A machine-learned model estimated all of the following values to approximate the stated functional; they are not calculations or measurements. Some random noise has been added.

Question: For the NiAl(110)-on-aluminium diboride-type YB2(10-11) interface carrying H at 12.7 atoms per nm² (remark: not checked against measurements), what is the relaxed separation energy per unit area in surrogate r2SCAN? Answer: 0.82 J/m².
Checked the surrogate r2SCAN separation energy per unit area (after relaxation, impurity kept on the side that minimizes the energy) for Ba(110) on Zr-ended aluminium diboride-type ZrB2(0001) with 3.8 atoms of Cl per square nanometre between them (remark: not checked against measurements) and got 1.2 J/m2.
At the surrogate r2SCAN+rVV10 level, the interfacial work of separation (both surfaces relaxed, impurity retained by the one that binds it more strongly) for Ag(001) on tungsten carbide-type TaN(10-10) with Cr at an areal density of 12.9 nm^-2 between them (remark: this method has passed no lab check, and failed one on pairs that react) is 3.3 J/m2.
For a system consisting of Cu(001) in contact with V-ended V2AlC(0001) (211 MAX structure) across an interface containing Cr at a coverage of 0.19 ML (remark: not checked against measurements), the surrogate r2SCAN work of adhesion (energy per area to part the interface into relaxed surfaces, leaving the impurity where the energy is lower) is about 3.78 J/m².
In this work, the relaxed work of separation (cost per unit area of detaching the film, with the impurity on the more favourable face) for Pt(001) on monoclinic tungsten trioxide-type WO3(010) with C at 1/2 monolayer coverage trapped beneath the film (remark: this method failed a lab check: a work of adhesion's change between two substrates) at the surrogate r2SCAN+rVV10 level is 0.5 J/m2.
Method: surrogate r2SCAN+rVV10; property: relaxed film-substrate work of separation; structure: a film of Rh(111) on LiGaO2(010) (β-NaFeO2 structure) with an amount of F equivalent to 0.15 ML at the interface (remark: this method failed a lab check: a work of adhesion's change between two substrates); value: 1.53 J/m².
The predicted relaxed work of separation for an interface holding N at 6.3 atoms per nm² between Hf(0001) and FeSi-type CoSi(001) (remark: this method has passed no lab check, and failed one on pairs that react), using surrogate r2SCAN+rVV10, is about 3.1 J/m².
The surrogate r2SCAN+rVV10 data give the interfacial work of separation (both surfaces relaxed, impurity retained by the one that binds it more strongly) for the Pt(111)/Pt-ended PtCoO2(0001) (delafossite structure) stack with Zr at a dose of 8.3e14 cm^-2 between the layers (remark: this method has passed no lab check, and failed one on pairs that react) as 6.04 J/m2.
In this work, the impurity-modified work of separation for the Pb(111)/ruthenium diboride-type RuB2(110) interface with 3.6e14 C atoms per square centimetre (remark: not checked against measurements) at the surrogate r2SCAN level is about 1.3 J/m2.
